# Machine-learning estimates for known or invented materials (not first-principles results)

ML-HSE06+SOC run on GaP0.25Sb0.75/In0.9375Ga0.0625As on GaAs(110) finished: estimated energy gap of GaP0.25Sb0.75 = 0.58 eV